Estimates from a network trained on simulations for materials that may not exist (not simulated directly).

1. CoTlF6 in P-1, #2: ML-r²SCAN+U (remark: without LO-TO splitting) top zone-centre optical mode 587 cm-1
2. Cs2LiMnSbO6 in P-1, #2: ML-r²SCAN electronic part of the relative permittivity at the r²SCAN level 3.4